Machine-learning estimates, not calculations

With estimated hybrid DFT (HSE06), we obtain for the sulfur–beryllium complex (S_O–Be_Ti) in anatase (TiO2) a complex binding energy (Fermi level at the host's own trapped hole's level, positive = bound) of 2.07 eV.
With estimated hybrid DFT (HSE06), we obtain for the sodium–hydrogen complex (Na_i–H_i) in 2H-WSe2 (P6_3/mmc, no. 194) a complex binding energy ((H_i–Na_i)⁺¹ formed from H_i⁰ + Na_i⁺¹, positive = bound) of -0.01 eV.
With surrogate hybrid DFT (HSE06), we obtain for the tin–potassium complex (Sn_Ga–K_Ga) in ZnGaInO4 (P2/m, no. 10) (an ordered alloy) (remark: shallow levels aren't counted) a (0/+1) defect level above the top of the valence band of 0.81 eV.
Calculations on the tantalum–calcium complex (Ta_Mo–Ca_Mo) in 2H-MoS2 with ML-predicted hybrid DFT (HSE06) yield a complex binding energy ((Ca_Mo–Ta_Mo)⁰ formed from Ca_Mo⁰ + Ta_Mo⁻¹ + h⁺, positive = bound) of 0.46 eV.
Calculations on the sodium–nitrogen complex (Na_i–N_i) in diamond cubic Si with ML-estimated hybrid DFT (HSE06) yield a complex binding energy ((N_i–Na_i)⁺¹ formed from N_i⁰ + Na_i⁺¹, positive = bound) of 0.6 eV.
With estimated hybrid DFT (HSE06), we obtain for the complex formed by vanadium on the silicon site and gallium on the silicon site in 4H-SiC a complex binding energy ((Ga_Si–vanadium_Si)⁰ formed from Ga_Si⁻¹ + vanadium_Si⁺¹, positive = bound) of 0.61 eV.
With ML-estimated DFT (r2SCAN), we obtain for the selenium–vacancy pair moving on the arsenic sublattice in zinc-blende AlAs (F-43m, no. 216) (q=-2) a migration barrier of 2.95 eV.
With ML-predicted hybrid DFT (HSE06), we obtain for the silicon–hafnium complex (Si_Ga–Hf_Ga) in monoclinic Ga2O3 a complex binding energy ((Hf_Ga–Si_Ga)⁺² formed from Hf_Ga⁺¹ + Si_Ga⁺¹, positive = bound) of -0.28 eV.
With ML-predicted hybrid DFT (HSE06), we obtain for the vacancy–cadmium complex (V_Zr–Cd_Zr) in m-ZrO2 a complex binding energy (neutral defects, positive = bound) of 1.08 eV.
With ML-hybrid DFT (HSE06), we obtain for the titanium–selenium complex (Ti_Zr–Se_O) in ordered Hf0.5Zr0.5O2 (Pc, no. 7) (an ordered alloy) (remark: shallow levels aren't counted) a (+2/+4) defect level above the top of the valence band of 1.35 eV.
Calculations on the tungsten–manganese complex (W_Al–Mn_Al) in 2H-AlN with ML-predicted hybrid DFT (HSE06) yield a complex binding energy ((Mn_Al–W_Al)⁻² formed from Mn_Al⁻¹ + W_Al⁻¹, positive = bound) of 0.03 eV.
With surrogate hybrid DFT (HSE06), we obtain for Ca on Si's site next to Cd on Si's site in α-quartz SiO2 (P3221) a complex binding energy (E_F = E_v + E_g/2, positive = bound) of -0.94 eV.
Calculations on the beryllium–arsenic complex (Be_Hf–As_O) in HfO2 (Pca2_1, no. 29) with surrogate hybrid DFT (HSE06) (remark: shallow levels aren't counted) yield a (+3/+5) defect level above the top of the valence band of 1.5 eV.
Calculations on the silicon–vacancy pair moving on the zinc sublattice in zinc-blende ZnTe (F-43m, no. 216) (q=0) with ML-predicted hybrid DFT (HSE06) yield a migration barrier of 1.92 eV.
Calculations on K migration by the interstitial mechanism in BN (P63/mmc) (hexagonal, charge +1) with surrogate DFT (r2SCAN) yield a migration barrier of 0.32 eV.
Calculations on the chlorine–arsenic complex (Cl_O–As_Al) in theta-Al2O3 with surrogate hybrid DFT (HSE06) yield a complex binding energy ((As_Al–Cl_O)⁺¹ formed from As_Al⁰ + Cl_O⁺¹, positive = bound) of 0.61 eV.